Surrogate-model predictions

GeO2, Co_int, q = +3, α-quartz; surrogate r2SCAN; migration barrier 0.5 eV
3C-SiC, vacancy-assisted Bi on C sites (with V_C) carrying total charge +1; ML-estimated r2SCAN; migration barrier 6.57 eV
Al2O3 (R-3c), Mn_Al + V_Al complex, q = -2, corundum; ML-r2SCAN; migration barrier 2.64 eV
Ge, interstitial Co in the 0 charge state, diamond-cubic; ML-predicted r2SCAN; energy barrier for diffusion (excluding formation) 0.15 eV